Estimates, from a fitted model

Columns: ML-estimated band gap [electronvolts]; ML-estimated bulk modulus [GPa]; ML-estimated volume per atom V₀ [Å³]; ML-estimated formation enthalpy [eV/atom]; ML-estimated Debye θ [K]
EuSmCuS2.6Hg0.4, 1.4 61 22 -1.72 250
Y₁.₈₄La₀.₁₆Te₃ (yttrium lanthanum telluride), 0.9 48.5 32 -1.62 210
BaSr₂Ti₂O₇ (barium strontium titanium oxide), 3.4 133 13.3 -3.41 470
K₂Se₂ (potassium selenide), 1.7 18.3 35 -1.10 190
Pmn21 LiGaNi2O4, 3.6 152 9.4 -1.78 570
IO₇RbSe₂, 3.8 25.4 16.7 -0.94 220
tetragonal ordered Al₀.₅In₀.₅S (No. 140), 1.7 35.6 23 -0.99 280
BiNbS2O8, 3.1 44.2 13.7 -1.74 320
SnAlSb₀.₀₅B₀.₉₅O₄, 3.5 81 11.7 -2.56 470
YAl0.04P0.96Se3S, 2.1 35.0 25 -1.06 220
CuGa3As2Se2, 1.2 70 22 -0.49 300
NaInSe1.87S0.13, 2.6 38.9 24 -0.96 220
Cu₃As₀.₄₆Sb₀.₅₄S₄, 1.0 75 19.1 -0.26 310
AgDy₃GeS₇, 2.5 72 21 -1.61 280
Ba0.9Sr0.1ZrN2, 1.9 99 17.8 -1.50 330
GdDyLu₄O₉ (gadolinium dysprosium lutetium oxide), 5.6 155 14.3 -3.86 390
monoclinic KBa₀.₀₈Fe₀.₉₂S₂ (potassium barium iron sulfide) (No. 12), 1.3 27.3 25 -1.03 240
Ir₆Sn₃₁.₃Si₀.₇S₂₁, 0.9 69 23 -0.50 250
YMg₀.₀₅₈H₂.₈₄₂ (yttrium magnesium hydride), 2.5 75 10.0 -0.62 500
Bi₀.₂Cr₁.₈O₃ (bismuth chromium oxide), 2.4 211 10.1 -2.21 610
KRb3Mo2O8, 4.8 26.9 19.4 -2.22 230
NaSr₂Cl₅ (sodium strontium chloride), 7.4 28.5 27 -2.67 240
BiInO₂Se, 1.2 84 18.1 -1.23 240
CdLi₂S₆Se₆Sn₉, 1.2 35.0 25 -0.59 200